GaSb/In0.1875Al0.75Ga0.0625As0.8125Sb0.1875 interface, strained to In0.875Al0.125As (001) by ML-HSE06 with spin–orbit coupling (remark: this method failed a lab check) → band offset CBM(second layer) − CBM(first layer) -0.03 eV
InxAl1−xAs (x = 0.6875)/GaAs interface, strained to GaSb (001) by ML-HSE06 with spin–orbit coupling (remark: this method failed a lab check) → band offset CBM(second layer) − CBM(first layer) -0.18 eV
InxAl1−xP (x = 0.8125)/In0.25Al0.3125Ga0.4375Sb interface, strained to In0.375Ga0.625As (001) by ML-HSE06 with spin–orbit coupling (remark: this method failed a lab check) → band offset CBM(second layer) − CBM(first layer) 0.21 eV
GaAs1−xPx (x = 0.625)/In0.5625Al0.4375As0.75Sb0.25 interface, strained to GaSb (001) by ML-HSE06 with spin–orbit coupling (remark: this method failed a lab check) → band offset CBM(second layer) − CBM(first layer) 0.25 eV
In0.25Ga0.75As0.75Sb0.25/GaAs interface, strained to GaSb (001) by ML-HSE06 with spin–orbit coupling (remark: this method failed a lab check) → band offset CBM(second layer) − CBM(first layer) 0.02 eV
Al0.0625Ga0.9375As0.8125P0.1875/AlxGa1−xAs (x = 0.5625) interface, strained to GaAs (110) by ML-HSE06 with spin–orbit coupling (remark: this method failed a lab check) → band offset CBM(second layer) − CBM(first layer) 0.23 eV
In0.0625Al0.125Ga0.8125N/AlxGa1−xN (x = 0.5) interface, strained to GaN (10−10) by ML-HSE06 with spin–orbit coupling (remark: this method failed a lab check) → band offset CBM(second layer) − CBM(first layer) 0.53 eV
Al0.375Ga0.625P0.8125Sb0.1875/Al0.125Ga0.875As0.0625Sb0.9375 on In0.375Ga0.625Sb(001) by ML-HSE06 with spin–orbit coupling (remark: this method failed a lab check) → band offset CBM(second layer) − CBM(first layer) 0.44 eV
InAs0.375P0.625/Al0.5Ga0.5Sb on CdSe0.5S0.5(001) by ML-HSE06 with spin–orbit coupling (remark: this method failed a lab check) → band offset CBM(second layer) − CBM(first layer) 0.90 eV
AlxGa1−xP (x = 0.3125)/In0.5Al0.125Ga0.375P interface, strained to In0.0625Al0.9375P (001) by ML-HSE06 with spin–orbit coupling (remark: this method failed a lab check) → band offset CBM(second layer) − CBM(first layer) 0.10 eV
In0.75Ga0.25P/Zn0.375Mg0.625Se on InP(001) by ML-HSE06 with spin–orbit coupling (remark: this method failed a lab check) → band offset CBM(second layer) − CBM(first layer) 0.54 eV
InxAl1−xN (x = 0.25)/InN interface, strained to AlN (0001) by ML-HSE06 with spin–orbit coupling (remark: this method failed a lab check) → band offset CBM(second layer) − CBM(first layer) -1.30 eV
In0.0625Al0.0625Ga0.875N/GaP interface, strained to GaN (0001) by ML-HSE06 with spin–orbit coupling (remark: this method failed a lab check) → band offset CBM(second layer) − CBM(first layer) 0.10 eV
InAs1−xPx (x = 0.875)/InxGa1−xAs (x = 0.5) interface, strained to InP (110) by ML-HSE06 with spin–orbit coupling (remark: this method failed a lab check) → band offset CBM(second layer) − CBM(first layer) -0.25 eV
InxAl1−xAs (x = 0.6875)/In0.1875Al0.0625Ga0.75Sb interface, strained to InP (001) by ML-HSE06 with spin–orbit coupling (remark: this method failed a lab check) → band offset CBM(second layer) − CBM(first layer) 0.52 eV
Al0.625Ga0.375As/In0.125Ga0.875As0.8125P0.1875 on GaAs(110) by ML-HSE06 with spin–orbit coupling (remark: this method failed a lab check) → band offset CBM(second layer) − CBM(first layer) -0.32 eV
Cd0.625Mg0.375S0.75Te0.25/Zn0.4375Cd0.5625S0.6875Te0.3125 interface, strained to In0.875Al0.125As (001) by ML-HSE06 with spin–orbit coupling (remark: this method failed a lab check) → band offset CBM(second layer) − CBM(first layer) -0.13 eV
In0.1875Ga0.8125P0.8125Sb0.1875/Ge1−xSnx (x = 0.03125) interface, strained to Si (110) by ML-HSE06 with spin–orbit coupling (remark: this method failed a lab check) → band offset CBM(second layer) − CBM(first layer) -0.20 eV
ZnxCd1−xSe (x = 0.25)/AlxGa1−xSb (x = 0.1875) interface, strained to CdTe (001) by ML-HSE06 with spin–orbit coupling (remark: this method failed a lab check) → band offset CBM(second layer) − CBM(first layer) 0.46 eV
In0.625Ga0.375As/MgSe0.5Te0.5 on GaAs0.4375Sb0.5625(110) by ML-HSE06 with spin–orbit coupling (remark: this method failed a lab check) → band offset CBM(second layer) − CBM(first layer) 1.27 eV
In0.8125Al0.1875As0.8125Sb0.1875/AlAs1−xSbx (x = 0.9375) interface, strained to InAs (001) by ML-HSE06 with spin–orbit coupling (remark: this method failed a lab check) → band offset CBM(second layer) − CBM(first layer) 1.10 eV
AlAs/In0.0625Al0.625Ga0.3125N on In0.125Al0.875N(0001) by ML-HSE06 with spin–orbit coupling (remark: this method failed a lab check) → band offset CBM(second layer) − CBM(first layer) 0.31 eV
CdS1−xSex (x = 0.875)/GaAs1−xPx (x = 0.0625) interface, strained to CdSe (001) by ML-HSE06 with spin–orbit coupling (remark: this method failed a lab check) → band offset CBM(second layer) − CBM(first layer) 0.04 eV
Ga0.125Al0.875As0.0625P0.9375/GaAs0.1875Sb0.8125 on GaAs(001) by ML-HSE06 with spin–orbit coupling (remark: this method failed a lab check) → band offset CBM(second layer) − CBM(first layer) 0.41 eV
InxGa1−xAs (x = 0.1875)/AlxGa1−xAs (x = 0.875) interface, strained to AlAs0.75P0.25 (001) by ML-HSE06 with spin–orbit coupling (remark: this method failed a lab check) → band offset CBM(second layer) − CBM(first layer) 0.28 eV
In0.8125Al0.125Ga0.0625As/InAs1−xPx (x = 0.625) interface, strained to In0.875Al0.125As (001) by ML-HSE06 with spin–orbit coupling (remark: this method failed a lab check) → band offset CBM(second layer) − CBM(first layer) 0.13 eV
InxAl1−xAs (x = 0.9375)/InxGa1−xSb (x = 0.4375) interface, strained to InAs0.75P0.25 (001) by ML-HSE06 with spin–orbit coupling (remark: this method failed a lab check) → band offset CBM(second layer) − CBM(first layer) 0.75 eV
In0.3125Ga0.6875As/In0.4375Ga0.5625As0.875P0.125 on InP(001) by ML-HSE06 with spin–orbit coupling (remark: this method failed a lab check) → band offset CBM(second layer) − CBM(first layer) 0.05 eV
ZnS0.625Te0.375/AlAs0.375P0.625 on GaAs(001) by ML-HSE06 with spin–orbit coupling (remark: this method failed a lab check) → band offset CBM(second layer) − CBM(first layer) -0.30 eV
AlxGa1−xAs (x = 0.9375)/CdS1−xSex (x = 0.625) interface, strained to In0.125Ga0.875As (001) by ML-HSE06 with spin–orbit coupling (remark: this method failed a lab check) → band offset CBM(second layer) − CBM(first layer) -0.93 eV
In0.875Ga0.125As0.375P0.625/In0.25Al0.25Ga0.5As0.4375Sb0.5625 interface, strained to GaAs (001) by ML-HSE06 with spin–orbit coupling (remark: this method failed a lab check) → band offset CBM(second layer) − CBM(first layer) 0.46 eV
InxAl1−xAs (x = 0.5)/InxGa1−xSb (x = 0.3125) interface, strained to GaSb (110) by ML-HSE06 with spin–orbit coupling (remark: this method failed a lab check) → band offset CBM(second layer) − CBM(first layer) 0.48 eV